Approximate values from a learned model for possibly hypothetical materials.

When MgSc2TiS6 in R-3 is calculated with ML-DFT (r2SCAN), the enthalpy of formation is -1.84 eV/atom.

We ran ML-r²SCAN+rVV10 on YBr3 in P63/mmc and found that its enthalpy of formation is -2.03 eV/atom.